# Output of a DFT surrogate for possibly hypothetical materials (not simulated directly)

formula	space group	functional	splitting of the top two valence bands [eV]
PbFCl-type NdSeF	-	ML-DFT-r2SCAN	0.00
CuAu2Br8	I422	ML-r2SCAN+rVV10	0.01
K₂TlUSe₄	P2/m, monoclinic	ML-r2SCAN+rVV10	0.57
AuIn5Te8	C2	ML-r2SCAN+rVV10	0.01
C₁₅H₉Cl₂RuO₃	P1̄, triclinic	ML-r2SCAN+rVV10	0.04
Tl₂CdBr₄	Pnma, orthorhombic	ML-r2SCAN+rVV10	0.00
Cs₃Rb₂CuSb₂	R3̄m, rhombohedral	ML-r2SCAN+rVV10	0.03
Tl4InCl5	I4	ML-r2SCAN+rVV10	0.95